These calculated values have been blurred a little, so none is exact.

Approximate HSE06 hybrid DFT (1+/0) donor level below the conduction band for the Cl<sub>S</sub>-Cl<sub>S</sub> complex in 2H-molybdenum disulfide: about 0.37 eV.
Our approximate HSE06 hybrid DFT estimate of the (2+/1+) double donor level below the conduction band for the F<sub>O</sub>-V<sub>O</sub> complex in cubic scandium oxide is 1.50 eV.
Note on the C<sub>N</sub>-Li<sub>Ga</sub> complex in wurtzite gallium nitride (P6<sub>3</sub>mc) (remark: C_N–Li_Ga(+3) can rearrange into a lower defect; C_N–Li_Ga can rearrange into a lower defect): (3+/1+) transition level below the conduction band with approximate HSE06 hybrid DFT is about 1.61 eV.
In approximate HSE06 hybrid DFT, the (2+/1+) double donor level below the conduction band associated with the B<sub>Al</sub>-Hf<sub>Al</sub> complex in wurtzite aluminum nitride (P6<sub>3</sub>mc) is about 5.11 eV.
The approximate HSE06 hybrid DFT prediction for the (6+/4+) transition level below the conduction band of the N<sub>O</sub>-N<sub>O</sub> complex in anatase titanium dioxide (remark: N_O–N_O(+6) may not be converged; a level of N_O–N_O may be missing) is about 2.30 eV.
If approximate HSE06 hybrid DFT is used for the Ga<sub>Zr</sub>-Ti<sub>Zr</sub> complex in m-zirconia, the resulting (0/1−) acceptor level below the conduction band is 4.38 eV.
Our approximate HSE06 hybrid DFT estimate of the (1−/2−) double acceptor level below the conduction band for the F<sub>O</sub>-F<sub>O</sub> complex in cubic yttrium oxide is about -0.07 eV.
We consider the P<sub>In</sub>-Zn<sub>In</sub> complex in zinc-blende indium phosphide, for which the approximate HSE06 hybrid DFT (0/1−) acceptor level below the conduction band is 0.74 eV.
